| Formula | Space group | Method | Result |
|---|---|---|---|
| GaAsO₃ | #8 | ML-r2SCAN meta-GGA | direction-averaged coefficient of linear thermal expansion (CLTE) at room temperature 7.6 ppm/K |
| IrB2 | P6/mmm | ML-r2SCAN meta-GGA | direction-averaged coefficient of linear thermal expansion (CLTE) at room temperature 7.2 ppm/K |
| Cu₃La | #129 | ML-r²SCAN, quasi-harmonic to first order | αV/3 at room temperature (r2SCAN) 16.1 ppm/K |
| Y2C | R-3m | ML-r²SCAN+rVV10 | direction-averaged coefficient of linear thermal expansion (CLTE) at room temperature 7.1 ppm/K |